# Surrogate-model predictions for materials that may not exist (not first-principles results)

Formula	Symmetry	Case	Method	Remark	Result
single-layer SnO/Pt(111)	-	-	ML-r2SCAN+rVV10	-	work per unit area to rigidly separate the interface 2.4 J m-2
ZrGe/β-Ga2O3(100) Schottky contact	-	-	ML-r2SCAN with HSE06 band edges	this method failed a lab check	n-type Schottky barrier 0.2 eV
amorphous Ta0.6Zr0.4O2.3/4H-SiC stack	-	-	ML-r2SCAN with hybrid band edges	a learned potential made the glass; this method failed a lab check	ΔEc (Ta0.6Zr0.4O2.3 minus 4H-SiC) 0.3 eV
amorphous NiAlW (atomic ratio Ni:Al:W = 67:24:9)	-	-	ML-DFT (r2SCAN)	a learned potential made the glass	formation energy per atom -0.2 eV atom⁻¹
amorphous Si19.7Hf13.7O66.7	-	-	ML-r2SCAN+rVV10	a learned potential made the glass	formation energy per atom -3.2 eV atom⁻¹
orthorhombic AlGe2As	Pmm2	migration of the As vacancy, ion charge: 2, path: the easiest	ML-r2SCAN on a learned potential's paths	-	activation barrier for hopping 1.5 eV
InxGa1−xAs (x = 0.875)/InxGa1−xAs (x = 0.375) heterojunction, (001) orientation, at the in-plane lattice constant of InP	-	-	ML-HSE06 with spin–orbit coupling	this method failed a lab check	Ec(In0.375Ga0.625As) - Ec(In0.875Ga0.125As) 0.2 eV
SrSnO3/LaAlxSc1−xO3 (x = 0.75) heterojunction, (001) orientation, at the in-plane lattice constant of BaTi0.25Ge0.75O3	-	-	an ML model of a dielectric-dependent hybrid with spin–orbit coupling	this method failed a lab check	Ec(LaAl0.75Sc0.25O3) - Ec(SrSnO3) 2.1 eV
a-SiO2/a-HfO2 heterostructure with a ternary oxide interlayer of 75 cation% Ca and 25 cation% Sm	-	-	ML-DFT (r2SCAN)	a learned potential made the glass; this method failed a lab check; the HfO2 is largely crystalline	ΔVth -0.79 V
Re/β-Ga2O3(-201) Schottky contact	-	-	ML-DFT (r2SCAN)	-	energy per unit interface area 2.0 J m-2
rhombohedral Ti2TlC	R-3m	-	an ML model of the bands' velocities (r2SCAN, with PBEsol's spin-orbit correction)	-	ħω_p (r²SCAN) 3.6 eV
orthorhombic SrLa2CoO6(041) surface	Cmcm	from the bulk band edges	ML-hybrid DFT (HSE06)	-	ionization potential 6.1 eV